Rough figures, taken from calculations and perturbed at random

[approximate HSE06] zinc-blende InP, Si on In's site next to Zn on In's site: neutral complex dissociation energy = 1.75 eV
[approximate HSE06] monoclinic HfO2, Sr atom occupying a Hf site beside C replacing an O atom (remark: the host may rearrange around Sr_Hf(0)): binding energy in the neutral charge state = 4.67 eV
[approximate HSE06] diamond cubic Si (Fd-3m), B_Si substitution next to a Co_i interstitial: binding energy (Fermi level at the valence band's top) = 0.53 eV
[approximate HSE06] quartz (SiO2) (P3221), Zr_Si-Cu_i complex: neutral binding energy = 0.84 eV
[approximate HSE06] zinc-blende GaAs (F-43m), nearest-neighbor pair of Se on the As site and substitutional N on the As sublattice: energy released by the reaction N_As(0) + Se_As(+1) → N_As–Se_As(+1) = 0.35 eV
[approximate HSE06] InGaZnO4 (P2/m), nearest-neighbour configuration of the Si_Ga substitutional defect and the N_O substitutional defect, an ordered alloy: binding energy (positive if they attract) (N_O(-1) + Si_Ga(+1) → N_O–Si_Ga(0)) = 1 eV
[approximate HSE06] hexagonal La2O3, O_i defect directly beside one Al atom in place of a host La atom: binding energy (attraction positive) for Al_La(0) + O_i(-2) → Al_La–O_i(-2) = 0.56 eV
[approximate HSE06] zinc-blende ZnSe, Cl on the Se site next to a missing Zn atom (remark: the host may rearrange around Cl_Se–v_Zn(+1)): binding energy (positive if they attract) (Cl_Se(+1) + v_Zn(0) → Cl_Se–v_Zn(+1)) = 0.55 eV
[approximate HSE06] baddeleyite (ZrO2), Al_Zr-Ta_Zr pair: energy released by the reaction Al_Zr(-1) + Ta_Zr(0) → Al_Zr–Ta_Zr(-1) = 0.15 eV
[approximate HSE06] wurtzite GaN, complex of carbon substituting for gallium and indium in place of one gallium atom: binding energy for all-neutral constituents = 0.54 eV
[approximate HSE06] CaF2 (Fm-3m), complex of substitutional Y on the Ca sublattice and an extra, interstitial H atom: complex binding energy, Y_Ca(+1) + H_i(-1) → Y_Ca–H_i(0) = 0.26 eV
[approximate HSE06] bixbyite In2O3, nearest-neighbour configuration of F on the O sublattice and C substituting for O: neutral complex dissociation energy = 0.33 eV
[approximate HSE06] B4 ZnO, Ga_Zn substitution paired with a vacant O site: binding energy (positive if they attract) (Fermi level at mid-gap) = -0.73 eV
[approximate HSE06] zinc-blende ZnS, substitutional Al on the Zn site in the first coordination shell of the Al-on-Zn substitution: E_B (neutral) = 0.3 eV
[approximate HSE06] HfZrO4 (Pc), Sc on Hf's site next to Ta on Hf's site, an ordered alloy: binding energy (positive if they attract) (Sc_Hf(-1) + Ta_Hf(0) → Sc_Hf–Ta_Hf(-1)) = -0.08 eV
[approximate HSE06] β-Si3N4, one Ge atom in place of a host Si atom immediately neighbouring the O-on-N substitution (remark: the host may rearrange around O_N(-1)): defect-pair binding energy for Ge_Si(0) + O_N(-1) → Ge_Si–O_N(-1) = 1.43 eV